ML-r2SCAN+rVV10 with HSE06 band edges gives O on Se's site in Ag2Al2OSe3 in C2/m (in the growth that favours it most) (remark: further charges may be stable) a defect formation energy with EF halfway between the VBM and CBM of 1.6 eV.
ML-r2SCAN+rVV10 with HSE06 band edges predicts that the H interstitial in orthorhombic Ba2 Bi1 In1 Se5 in Cmc2_1 (at the chemical potential limit most favorable to the defect) (remark: further charges may be stable) has a defect formation energy with EF halfway between the VBM and CBM of 1.3 eV.
ML-r2SCAN+rVV10 with HSE06 band edges gives a Hf-on-Y substitution in triclinic P1 S1 Se3 Y1 in P-1 (at the chemical potential limit most favorable to the defect) (remark: further charges may be stable) a defect formation energy with EF halfway between the VBM and CBM of 0.8 eV.
ML-r2SCAN with HSE06 band edges predicts that a N-on-Ge substitution in orthorhombic Ag8 Ge1 S6 in Pna2_1 (at the chemical potential limit most favorable to the defect) (remark: further charges may be stable) has a defect formation energy with EF halfway between the VBM and CBM of 3.2 eV.
ML-r2SCAN with HSE06 band edges gives a Gd-on-Hf substitution in rhombohedral B6 Hf1 O18 Sr7 in R-3 (at the chemical potential limit most favorable to the defect) (remark: further charges may be stable) a defect formation energy with EF halfway between the VBM and CBM of -0.8 eV.
an ML model of the study of a defect (r2SCAN+rVV10, against HSE06's band edges) gives an Al-on-Sn substitution in tetragonal As4 Be1 Mg1 Sn2 in I-4 (remark: further charges may be stable) a defect formation energy for a midgap Fermi level, minimized over the allowed atomic chemical potentials of 0.2 eV.
ML-r2SCAN with HSE06 band edges predicts that an As antisite on the Zn site in monoclinic As2 Ba1 O8 Zn2 in P2_1/c (at the chemical potential limit most favorable to the defect) (remark: further charges may be stable) has a defect formation energy with EF halfway between the VBM and CBM of 1.1 eV.
ML-r2SCAN with HSE06 band edges gives an As-on-Si substitution in tetragonal Ge1 Hg2 P4 Si1 in I-4 (at the chemical potential limit most favorable to the defect) (remark: further charges may be stable) a defect formation energy with EF halfway between the VBM and CBM of 1.0 eV.
an ML model of the study of a defect (r2SCAN+rVV10, against HSE06's band edges) gives a N-on-S substitution in trigonal mercury sulfide in P3_221 (remark: further charges may be stable) a defect formation energy for a midgap Fermi level, minimized over the allowed atomic chemical potentials of 3.8 eV.
ML-r2SCAN with HSE06 band edges gives the Se vacancy in monoclinic Ba3 Ge2 Se2 in P2/c (at the chemical potential limit most favorable to the defect) (remark: further charges may be stable) a defect formation energy with EF halfway between the VBM and CBM of 1.0 eV.
ML-r2SCAN with HSE06 band edges predicts that C vacancy in C14H8O3 in C2/c (in the growth that favours it most) (remark: further charges may be stable) has a defect formation energy with EF halfway between the VBM and CBM of 0.4 eV.
ML-r2SCAN with HSE06 band edges gives Na vacancy in NaNiVO4 in I-42m (in the growth that favours it most) (remark: further charges may be stable) a defect formation energy with EF halfway between the VBM and CBM of 0.7 eV.
an ML model of the study of a defect (r2SCAN+rVV10, against HSE06's band edges) gives interstitial P in Na3SbO in Cm (remark: further charges may be stable) a defect formation energy for a midgap Fermi level, minimized over the allowed atomic chemical potentials of 2.0 eV.
ML-r2SCAN with HSE06 band edges predicts that an As-on-O substitution in orthorhombic Ba2 C2 F3 O6 Y1 in Pbcn (at the chemical potential limit most favorable to the defect) (remark: further charges may be stable) has a defect formation energy with EF halfway between the VBM and CBM of 3.8 eV.
an ML model of the study of a defect (r2SCAN+rVV10, against HSE06's band edges) gives Sb on F's site in YBr2F in P63/mmc (remark: further charges may be stable) a defect formation energy for a midgap Fermi level, minimized over the allowed atomic chemical potentials of 2.8 eV.
ML-r2SCAN+rVV10 with HSE06 band edges predicts that a C-on-As substitution in tetragonal Al1 As4 In3 in I-42m (at the chemical potential limit most favorable to the defect) (remark: further charges may be stable) has a defect formation energy with EF halfway between the VBM and CBM of 2.3 eV.